ML estimates (not calculations)

According to ML-r2SCAN, La2Mn2CrN3 (P4mm) has a bare plasma frequency ωpl of 1.97 eV.

According to ML-r2SCAN with HSE06 band edges, GaSb (110) with a ZrGe overlayer (remark: this method failed a lab check) has a φBn of 0.30 eV.

At the ML-r2SCAN with HSE06 band edges level, Ru2B3 on Si(111) (remark: this method failed a lab check) shows a φBn of 0.56 eV.

According to ML-r2SCAN, Cs2RbPaF8 (R3) has a static k value of 7.1.